Calculated results with some random noise added

Within approximate HSE, Si on the As site neighboring Mg on the Ga site in AsGa is found to have a complex binding energy ((Mg_Ga-Si_As)⁻¹ from Mg_Ga⁻¹ + Si_As⁻¹ + h⁺, positive means attraction) of -0.19 eV. Zr on the In site neighboring Sn on the In site in bixbyite In₂O₃ (#206) was studied in approximate HSE, where its complex binding energy (Fermi level in the middle of the gap, positive means attraction) equals 0.23 eV. Within approximate HSE, substitutional S neighboring substitutional In in Ge is found to have a complex binding energy (neutral defects, positive means attraction) of 1.75 eV. Within approximate HSE, substitutional N neighboring substitutional Al in Si is found to have a complex binding energy (neutral defects, positive means attraction) of 1.95 eV. Within approximate HSE, Si on the Hf site neighboring F on the O site in ordered Hf₀.₅Zr₀.₅O₂ (#7) (an ordered alloy) is found to have a complex binding energy (neutral defects, positive means attraction) of 0.94 eV. Within approximate HSE, C on B's site next to a vacancy of B in h-BN (P63/mmc) (remark: v_B can rearrange into a lower defect) is found to have a complex binding energy (Fermi level at the valence band maximum, positive means attraction) of -0.03 eV. N on the S site neighboring N on the S site in 2H-MoS₂ was studied in approximate HSE (remark: N_S–N_S(-2) has its parts in two layers), where its complex binding energy ((N_S-N_S)⁻² from N_S⁻¹ + N_S⁻¹, positive means attraction) equals 0.07 eV. Si on Al's site next to Si on Al's site in θ-Al2O3 (C2/m) was studied in approximate HSE, where its complex binding energy (Fermi level at the conduction band minimum, positive means attraction) equals 1.16 eV. Within approximate HSE, interstitial F neighboring Y on the Hf site in monoclinic HfO₂ (remark: Y_Hf–F_i can rearrange into a lower defect; F_i can rearrange into a lower defect) is found to have a complex binding energy ((Y_Hf-Fᵢ)⁻² from Y_Hf⁻¹ + Fᵢ⁻¹, positive means attraction) of 0.3 eV. Within approximate HSE, Mg on Zr's site next to Nb on Zr's site in monoclinic ZrO2 (P21/c) is found to have a complex binding energy (Fermi level at the conduction band minimum, positive means attraction) of -0.02 eV. A vacancy of Mg next to a vacancy of Mg in MgO (Fm-3m) was studied in approximate HSE (remark: v_Mg–v_Mg(0) can rearrange into a lower defect; the host may rearrange around v_Mg–v_Mg(0)), where its complex binding energy (neutral defects, positive means attraction) equals 1.04 eV. Si on the C site neighboring Cl on the C site in 4H-CSi (#186) was studied in approximate HSE, where its complex binding energy ((Cl_C-Si_C)⁺¹ from Cl_C⁺¹ + Si_C⁰, positive means attraction) equals -0.13 eV. A Zn-site vacancy neighboring a Se-site vacancy in SeZn was studied in approximate HSE, where its complex binding energy (Fermi level in the middle of the gap, positive means attraction) equals 1.95 eV. C on N's site next to S on N's site in wurtzite GaN (P63mc) was studied in approximate HSE, where its complex binding energy ((C_N-S_N)⁰ from C_N⁻¹ + S_N⁺¹, positive means attraction) equals 0.71 eV. A Zn-site vacancy neighboring an O-site vacancy in GaInO₄Zn (#10) (an ordered alloy) was studied in approximate HSE (remark: the host may rearrange around v_Zn(0)), where its complex binding energy (neutral defects, positive means attraction) equals 4.86 eV. O on the N site neighboring C on the N site in AlN was studied in approximate HSE, where its complex binding energy ((C_N-O_N)⁻² from C_N⁻¹ + O_N⁻¹, positive means attraction) equals -0.6 eV. Within approximate HSE, La on Zr's site next to a vacancy of O in ZrSiO4 (I41/amd) is found to have a complex binding energy ((La_Zr-V_O)⁻¹ from La_Zr⁻¹ + V_O⁰, positive means attraction) of 0.55 eV. Within approximate HSE, Mg on In's site next to Si on In's site in zinc-blende InP (F-43m) is found to have a complex binding energy ((Mg_In-Si_In)⁰ from Mg_In⁻¹ + Si_In⁺¹, positive means attraction) of 0.52 eV. Within approximate HSE, Ge on the Ga site neighboring Be on the Ga site in β-Ga₂O₃ is found to have a complex binding energy (Fermi level in the middle of the gap, positive means attraction) of 1.05 eV. F on O's site next to Ti on Hf's site in HfSiO4 (I41/amd) was studied in approximate HSE, where its complex binding energy (Fermi level at the valence band maximum, positive means attraction) equals 0.28 eV. Within approximate HSE, Ge on C's site next to S on C's site in C (Fd-3m) is found to have a complex binding energy ((Ge_C-S_C)⁺¹ from Ge_C⁰ + S_C⁺¹, positive means attraction) of -0.51 eV. Interstitial H neighboring a Sn-site vacancy in α-OSn was studied in approximate HSE, where its complex binding energy ((V_Sn-Hᵢ)⁻¹ from V_Sn⁻² + Hᵢ⁺¹, positive means attraction) equals 1.64 eV. Within approximate HSE, a W-site vacancy neighboring N on the Se site in 2H-Se₂W is found to have a complex binding energy (Fermi level in the middle of the gap, positive means attraction) of -0.17 eV. Within approximate HSE, an O-site vacancy neighboring an O-site vacancy in OZn (remark: v_O–v_O(+4) may not be converged) is found to have a complex binding energy ((V_O-V_O)⁺⁴ from V_O⁺² + V_O⁺², positive means attraction) of -1.69 eV.